Estimates for ideal, clean interfaces

film of hexagonal BN(0001) on orthorhombic Ca$_{2}$SnO$_{4}$(010) | ML-estimated r2SCAN+rVV10 | work of separation (WoS) 0.67 J/m²
I41/amd WB(001) on Im-3m V(110) | ML-estimated r2SCAN+rVV10 | work of separation (WoS) 5.98 J/m²
film of Na(110) on TiAl-terminated Ti$_{3}$AlN(001) (antiperovskite type) | ML-estimated r2SCAN+rVV10 (remark: this method has passed no lab check, and failed one on pairs that react) | interfacial cleavage energy 1.04 J/m²
film of orthorhombic ZrSi(010) on orthorhombic Gd$_{3}$GaO$_{6}$(110) | ML-estimated r2SCAN+rVV10 (remark: this method failed a lab check: work of separation) | work of separation (WoS) 0.85 J/m²
film of cubic YbHg(110) on cubic V$_{3}$Sb(100) | ML-estimated r2SCAN+rVV10 | work of separation (WoS) 2.21 J/m²
film of tetragonal MoB(001) on cubic YRh$_{2}$(111) | ML-estimated r2SCAN+rVV10 | work of separation (WoS) 3.62 J/m²
film of Fe(110) on TaN(110) (rock salt structure) | ML-estimated r2SCAN+rVV10 (remark: this method has passed no lab check, and failed one on pairs that react) | interfacial cleavage energy 4.22 J/m²
film of cubic CdSe(100) on cubic SrZrO$_{3}$(100) | ML-estimated r2SCAN+rVV10 | work of separation (WoS) 1.04 J/m²
film of hexagonal Zr(10$\bar{1}$1) on trigonal SrMg$_{2}$As$_{2}$(0001) | ML-estimated r2SCAN+rVV10 (remark: this method failed a lab check: work of separation) | work of separation (WoS) 1.62 J/m²
film of Ir(001) on TaB(111) (CrB type) | ML-estimated r2SCAN+rVV10 (remark: this method has passed no lab check, and failed one on pairs that react) | interfacial cleavage energy 6.19 J/m²
film of cubic ScPt(110) on monoclinic MoO$_{2}$(100) | ML-estimated r2SCAN+rVV10 | work of separation (WoS) 2.73 J/m²
film of tetragonal V$_{3}$S(110) on cubic ScPdSb(100) | ML-estimated r2SCAN+rVV10 (remark: this method failed a lab check: work of separation) | work of separation (WoS) 1.86 J/m²
I41/amd MoB(001) on R-3m AgScO2(01-12) | ML-estimated r2SCAN+rVV10 (remark: this method failed a lab check: work of separation) | work of separation (WoS) 1.87 J/m²
film of tetragonal ZnSiAs$_{2}$(110) on tetragonal TlInSe$_{2}$(110) | ML-estimated r2SCAN+rVV10 | work of separation (WoS) 1.06 J/m²
film of cubic CoSi(100) on tetragonal NaMgAs(001) | ML-estimated r2SCAN+rVV10 (remark: this method failed a lab check: work of separation) | work of separation (WoS) 1.21 J/m²
film of trigonal Ta$_{2}$C(01$\bar{1}$1) on tetragonal Cu$_{2}$CdSiTe$_{4}$(110) | ML-estimated r2SCAN+rVV10 (remark: this method failed a lab check: work of separation) | work of separation (WoS) 1.8 J/m²